Task: estimate the ML-DFT (r2SCAN) result for GeBN₂Cl in P1.
Answer: high-frequency dielectric constant 3.3

Task: estimate the ML-DFT (r2SCAN) result for SrGeO₂ in Pbcm.
Answer: clamped-ion permittivity ε∞ computed with the r2SCAN functional 4.0

Task: estimate the ML-r²SCAN and r²SCAN+rVV10 result for BaAgAs in P-6m2.
Answer: high-frequency dielectric constant 13

Q: What does ML-DFT (r2SCAN) give for CsKZnCl₄ in Cm?
A: The high-frequency dielectric constant is 2.5.

Task: estimate the ML-DFT (r2SCAN) result for NaAgMoO₄ in Imma.
Answer: high-frequency dielectric constant 3.8

Task: estimate the ML-DFT (r2SCAN) result for Ba₂Cu₂ThSe₅ in C2/m.
Answer: clamped-ion permittivity ε∞ computed with the r2SCAN functional 7.0

Q: What does ML-HSE06, on the structure from r²SCAN+U give for MgW₉O₂₄ in R3?
A: The high-frequency dielectric constant is 6.0.

Q: What does ML-r²SCAN+U give for Na₃Sr₂Ti₄Cu₃O₁₂ in P2₁?
A: The high-frequency dielectric constant is 5.4.

Q: What does ML-hybrid DFT (HSE06) give for CuGd₂O₄ in Pnma?
A: The high-frequency dielectric constant is 4.1.

Q: What does ML-r²SCAN+U and HSE06 give for MnFe3F10 in Cc?
A: The high-frequency dielectric constant is 2.6.

Q: What does ML-DFT (r2SCAN) give for TaFeO₄ in I4₁/amd?
A: The clamped-ion permittivity ε∞ computed with the r2SCAN functional is 6.1.

Task: estimate the ML-DFT (r2SCAN) result for BaBiO₂Br in Cmcm.
Answer: clamped-ion permittivity ε∞ computed with the r2SCAN functional 4.0